These calculated values have been blurred a little, so none is exact

{"formula": "zinc-blende ZnSe", "case": "Li_Zn-N_Se complex", "xc": "approximate HSE06", "charge-conserving binding energy for Li_Zn(-1) + N_Se(-1) → Li_Zn–N_Se(-2) [eV]": -0.96}
{"formula": "α-quartz SiO2", "case": "interstitial O next to interstitial O", "xc": "approximate HSE06", "stabilization energy of the pair in O_i(-1) + O_i(-1) → O_i–O_i(-2) [eV]": 0.28}
{"formula": "monoclinic ZrO2", "case": "Si occupying one Zr site paired with Sc on the Zr sublattice at nearest-neighbour distance", "xc": "approximate HSE06", "binding energy for Sc_Zr(-1) + Si_Zr(+1) → Sc_Zr–Si_Zr(0) [eV]": 0.16}
{"formula": "β-Si3N4", "case": "complex of Ti substituting for Si and a missing Si atom", "xc": "approximate HSE06", "remark": "Ti_Si–v_Si(0) can rearrange into a lower defect; the host may rearrange around Ti_Si–v_Si(0); Ti_Si–v_Si can rearrange into a lower defect; v_Si can rearrange into a lower defect", "binding energy (positive if they attract) (Ti_Si(0) + v_Si(0) → Ti_Si–v_Si(0)) [eV]": 0.86}
{"formula": "zinc-blende CdTe", "case": "Te vacancy and the P-on-Te substitution side by side", "xc": "approximate HSE06", "remark": "the host may rearrange around P_Te(+1)", "pair binding energy for a Fermi level at the valence band's top [eV]": 0.16}
{"formula": "4H-SiC", "case": "nearest-neighbor pair of a F_i interstitial and a carbon interstitial", "xc": "approximate HSE06", "remark": "the host may rearrange around C_i–F_i(0)", "fixed-charge binding energy for C_i(+1) + F_i(-1) → C_i–F_i(0) [eV]": 1.96}
{"formula": "zinc-blende InP", "sg": "F-43m", "case": "substitutional Be on the In site as a nearest neighbour of Be substituting for In", "xc": "approximate HSE06", "Fermi-level-dependent binding energy at mid-gap [eV]": -0.69}
{"formula": "monoclinic HfO2", "sg": "P21/c", "case": "complex of substitutional Ba on the Hf sublattice and substitutional F on the O sublattice", "xc": "approximate HSE06", "remark": "the host may rearrange around Ba_Hf–F_O(+2); a lower state of Ba_Hf–F_O(+2) may be missing; the host may rearrange around Ba_Hf(+1); a lower state of Ba_Hf(+1) may be missing", "binding energy (Fermi level at the host's own trapped hole's level) [eV]": 0.6}
{"formula": "wurtzite AlN", "case": "nearest-neighbour pair of O at a site normally held by N and Zr substituting for Al", "xc": "approximate HSE06", "reaction energy gain for O_N(-1) + Zr_Al(-1) → O_N–Zr_Al(-2) [eV]": 1.45}
{"formula": "hexagonal La2O3", "sg": "P-3m1", "case": "vacancy left by a missing O atom paired with an empty O lattice site at nearest-neighbour distance", "xc": "approximate HSE06", "binding energy of the pair in charge state -4 [eV]": 0.56}
{"formula": "Si-I", "case": "complex of Sn at a site normally held by Si and one Fe atom in an interstitial position at nearest-neighbour separation", "xc": "approximate HSE06", "binding energy with pair and constituents neutral [eV]": -0.32}
{"formula": "zinc-blende ZnTe", "case": "H interstitial in the first coordination shell of interstitial H", "xc": "approximate HSE06", "binding energy when E_F lies at the conduction band's bottom [eV]": 0.4}
{"formula": "wurtzite GaN", "case": "Mg on Ga's site next to a vacancy of Ga", "xc": "approximate HSE06", "remark": "Mg_Ga–v_Ga can rearrange into a lower defect", "energy gain upon Mg_Ga(-1) + v_Ga(-1) → Mg_Ga–v_Ga(-2) [eV]": -0.29}
{"formula": "wurtzite BeO", "sg": "P63mc", "case": "nearest-neighbor pair of a V_Be vacancy and substitutional F on the O sublattice", "xc": "approximate HSE06", "binding energy at E_F = the valence band's top [eV]": 0.12}
{"formula": "θ-Al2O3", "case": "Si_Al substitution beside Ga replacing an Al atom", "xc": "approximate HSE06", "complex binding energy, Ga_Al(0) + Si_Al(+1) → Ga_Al–Si_Al(+1) [eV]": 0.18}
{"formula": "HfZrO4", "sg": "Pc", "case": "one N atom in place of a host O atom and Y on the Hf sublattice side by side, an ordered alloy", "xc": "approximate HSE06", "charge-neutral pair binding energy [eV]": 1.36}